Machine-learning estimates for known or invented materials (not calculations):

We ran ML-DFT-r2SCAN on Sr2Ca3Eu4RhAu2 (space group Pnma) and found that its ρ·λ is 54.8 ×10⁻¹⁶ Ω m².